{"formula": "amorphous P62Nb27Fe11 oxide", "xc": "ML-r²SCAN+rVV10", "remark": "a learned potential made the glass", "mass density ρ_m [g/cm3]": 3.3}
{"formula": "(0001) CrIn3Mg2S8 surface", "sg": "R-3m", "case": "from the bulk band edges", "xc": "ML-r²SCAN+rVV10", "VBM depth below vacuum [eV]": 6.3}
{"formula": "monolayer ZrNCl/PdTe2 interface", "xc": "ML-r²SCAN+rVV10 with HSE06 band edges", "remark": "this method failed a lab check", "Schottky barrier Φ_n [eV]": 0.3}
{"formula": "Cd5Ge3Na10O20Si2", "sg": "C2/c", "xc": "ML-r2SCAN meta-GGA", "CBM effective mass [m₀]": 0.4}
{"formula": "amorphous Hf58N28Si14 oxide", "xc": "ML-r²SCAN with HSE06's shift", "remark": "a learned potential made the glass; this method failed a lab check", "estimated E_Tauc [eV]": 4.4}
{"formula": "AgCu7La2Mg34Y2", "sg": "P-42m", "xc": "ML-r2SCAN meta-GGA", "r2SCAN plasma frequency [eV]": 3.1}
{"formula": "Al8Fe4Mn", "sg": "I4/mmm", "xc": "ML-DFT (PBEsol)", "room-temperature resistivity [uOhm cm]": 28}
{"formula": "a-Si20Te15Sb65", "xc": "an ML model of a learned potential", "ρ_mass [g/cm3]": 5.4}
{"formula": "Ag6Al2Y", "sg": "P4/mmm", "xc": "ML-r2SCAN meta-GGA", "formation energy per atom [eV/atom]": -0.2}
{"formula": "amorphous Si82Sr13Mg5 oxynitride with 9% N", "xc": "ML-HSE06 hybrid DFT", "remark": "a learned potential made the glass", "estimated E_gap (incl. tail states) [eV]": 4.8}
{"formula": "(100) N3Rh2Sc2 surface", "sg": "C2/m", "xc": "ML-r2SCAN meta-GGA", "work function φ [eV]": 4.8}
{"formula": "monolayer ZrS3 on Ta2Se", "xc": "ML-r²SCAN+rVV10 with HSE06 band edges", "remark": "this method failed a lab check", "Schottky barrier Φ_n [eV]": 0.1}
{"formula": "(001) CaMg2Rh surface", "sg": "Cmcm", "xc": "ML-r2SCAN meta-GGA", "specific surface energy [J m-2]": 0.9}
{"formula": "(211) AlC3Si28 surface", "sg": "I-43m", "xc": "ML-r2SCAN meta-GGA", "specific surface energy [J m-2]": 1.4}
{"formula": "CuErO3Se11Zn12", "sg": "P-1", "xc": "ML-r²SCAN+D4", "lattice contribution to the thermal conductivity at room temperature (directional average, single isotope per element, r2SCAN + BTE) [W/(m K)]": 1.9}
{"formula": "AgZn deposited on 4H-SiC(0001)", "xc": "ML-r2SCAN meta-GGA", "interface energy E_int [J m-2]": 1.8}
{"formula": "Sr2Ag3AlGe4", "sg": "I4mm", "xc": "ML-r2SCAN meta-GGA", "K_0 [GPa]": 68}
{"formula": "(11-20) HfTcV surface", "sg": "P3m1", "xc": "ML-DFT (PBEsol)", "specific surface energy [J m-2]": 2.6}
{"formula": "GdMo2O6", "sg": "P42/mnm", "case": "neutral O vacancy, O-rich", "xc": "ML-r2SCAN meta-GGA", "formation enthalpy [eV]": 5.0}
{"formula": "AlCMn2", "sg": "P-3m1", "xc": "ML-r2SCAN meta-GGA", "K_0 [GPa]": 140}
{"formula": "Na8SSb2", "sg": "Pma2", "xc": "ML-r²SCAN+rVV10", "shear modulus [GPa]": 13}
{"formula": "monocalcium silicate", "sg": "R32", "xc": "ML-r2SCAN meta-GGA", "optical dielectric constant calculated with r2SCAN": 3.2}
{"formula": "BaN4SiZn3", "sg": "Cm", "case": "at 300 K", "xc": "ML-r2SCAN meta-GGA", "lattice thermal conductivity without isotope scattering [W/(m K)]": 6}
{"formula": "Ta5Pt5PbSe5", "sg": "P3m1", "xc": "ML-r²SCAN+rVV10", "estimated bandgap [eV]": 0.0}
{"formula": "(0001) Al3Pt2Re surface", "sg": "R-3m", "xc": "ML-r²SCAN+rVV10", "specific surface energy [J m-2]": 1.9}
{"formula": "amorphous 63ZnO-37WO3 (mol%)", "xc": "ML-r²SCAN+rVV10", "remark": "a learned potential made the glass", "Young's modulus of elasticity [GPa]": 56}
{"formula": "WN deposited on Ge(110)", "xc": "ML-r2SCAN meta-GGA", "interface energy E_int [J m-2]": -0.8}
{"formula": "As5FeLa10", "sg": "I422", "xc": "ML-r2SCAN meta-GGA", "estimated bandgap [eV]": 0.0}
{"formula": "orthorhombic AlGaN2(100) [wurtzite (11-20)]/orthorhombic Ag2BaSnSe4(010)", "xc": "ML-r²SCAN+rVV10 with HSE06 band edges", "VBO (AlGaN2 relative to Ag2BaSnSe4) [eV]": -2.3}
{"formula": "(010) Li2PbS4Si surface", "sg": "Pmn21", "xc": "ML-r2SCAN meta-GGA", "specific surface energy [J m-2]": 0.3}
{"formula": "(11-26) Cd4S3Se surface", "sg": "R3m", "xc": "ML-r2SCAN meta-GGA", "VBM depth below vacuum [eV]": 6.0}
{"formula": "(11-24) chromium diphosphide surface", "sg": "P63/mmc", "case": "from the bulk band edges", "xc": "ML-HSE06 hybrid DFT", "VBM depth below vacuum [eV]": 5.2}